According to ML-r2SCAN, CoNi7 in Fm-3m has an intensity reflection coefficient at 633 nm of 70 %.
According to ML-r2SCAN, Nb4C3O in P1 has an intensity reflection coefficient at 633 nm of 62 %.
At the ML-r2SCAN level, CaMg7 in P-6m2 shows an intensity reflection coefficient at 633 nm of 89 %.
According to ML-r2SCAN, MnRh3Ga2 in P-3m1 has an intensity reflection coefficient at 633 nm of 50 %.